We used a machine-learned model to estimate what the named method would give for every value below; these are not calculations or measurements. Some random noise has been added.

For reference, the estimated r²SCAN work of separation (relaxed, with the impurity staying on whichever surface gives the lower energy) for Zn (0001) on W-terminated WC (0001) with a sheet density of 2.0e14 H atoms per cm² trapped beneath the film (remark: not checked against measurements) is about 2.6 J/m2.
Density functional theory with estimated HSE06 puts the binding energy (positive if they attract) (between neutral defects) for Mg on Sn's site next to interstitial Sc in rutile SnO2 (P42/mnm) at about 5.5 eV.
Next is the Ir (111)/baddeleyite-structured HfO2 (111) interface after the addition of 8.2e14 Ti atoms per square centimetre (remark: this method failed a lab check: a work of adhesion's change between two substrates), where estimated r2SCAN+rVV10 puts the relaxed work of separation (impurity left on the energetically preferred surface) at 2.44 J/m2.
This section concerns the Nb_i defect bound to a dopant-vacancy complex of composition B3V in diamond cubic Si (Fd-3m) (remark: all defects neutral), whose stepwise interstitial binding energy in estimated HSE06 is 4.5 eV.
At the estimated HSE06 level, the binding energy (neutral defects, positive = bound) for the Sn–Ru complex (Sn<sub>Ge</sub>–Ru<sub>Ge</sub>) in α-Ge is about -0.11 eV.
With estimated r²SCAN, the interfacial dopant segregation energy for a substitutional N atom at the buried interface of TaSi2-covered SiGe (110) (remark: an idealized interface) is -2.04 eV.
